| Formula | Space group | System | Theory | Remark | Result |
|---|---|---|---|---|---|
| Mg2GeO4 (magnesium orthogermanate) | Imma | - | ML-HSE | - | optical dielectric constant 3.11 |
| Mg3O4Zn | P-43m | Er substitutional on Zn (Er_{Zn}) | ML-HSE | further charges may be stable; 4f levels left out | ε(+1/0) − E_v 4.29 eV |
| AlCoPdSc | P-4m2 | - | ML-r²SCAN | - | bulk elastic modulus 132 GPa |
| non-crystalline hafnium aluminum titanium oxide (Hf0.65Al0.31Ti0.04O1.845) | - | - | ML-r²SCAN+rVV10 | a learned potential made the glass | dens. 7.75 g/cm^3 |
| P (elemental phosphorus) | P-1 | substitutional As dopant (As_{P}), in the growth regime where the defect forms most readily | ML-r²SCAN+rVV10 with HSE06 band edges | further charges may be stable | defect formation energy with E_F halfway between the VBM and CBM -0.04 eV |
| non-crystalline zinc silicon tungsten gallium oxide (Zn0.45Si0.37W0.14Ga0.04O1.67) | - | - | ML-r²SCAN+rVV10 | a learned potential made the glass | formation energy per atom -2.30 eV per atom |
| Al5C5Nb | C2/m | - | ML-r²SCAN | - | ρ(300 K) 69 micro-ohm cm |
| CaF6Sn2 | P-1 | Fe substitutional on Ca (Fe_{Ca}), in the growth regime where the defect forms most readily | ML-r²SCAN+rVV10 with HSE06 band edges | further charges may be stable | defect formation energy with E_F halfway between the VBM and CBM 0.67 eV |
| Mg in Ag at 650 K | - | - | ML-r²SCAN | - | ΔG_seg (bulk → GB) -0.13 eV |
| Ca6MgSr2 | C2/m | (001)-oriented surface | ML-r²SCAN | - | E_vac − E_F 2.77 eV |
| PbZr0.75Sn0.25O3/KTaO3 on NdScO3(001) | - | - | an ML model of a dielectric-dependent hybrid + spin-orbit coupling | this method failed a lab check | hole barrier from PbZr0.75Sn0.25O3 into KTaO3 0.83 eV |
| Sc2HfIr3 | Cmmm | - | ML-r²SCAN | - | estimated VBM–CBM gap 0.00 eV |
| junction between BaxPb1−xHfO3 (x = 0.5) and SrZrxSn1−xO3 (x = 0.75), strained to PbSnO3 (001) | - | - | an ML model of a dielectric-dependent hybrid + spin-orbit coupling | this method failed a lab check | electron barrier from Ba0.5Pb0.5HfO3 into SrZr0.75Sn0.25O3 1.16 eV |
| PRbS4Sr | Pnma | at a temperature of 300 K | ML-r²SCAN+rVV10 | - | isotopically pure lattice thermal conductivity 0.60 W m-1 K-1 |
| Cs2K2WO5 | P42/mnm | - | ML-r²SCAN | - | effective mass of a hole (m*_h) 10.6 m₀ |
| AlAs0.125Sb0.875/In0.875Al0.125As0.4375P0.5625 on GaSb(001) | - | - | ML-HSE06 + spin-orbit coupling | this method failed a lab check | electron barrier from AlAs0.125Sb0.875 into In0.875Al0.125As0.4375P0.5625 -0.96 eV |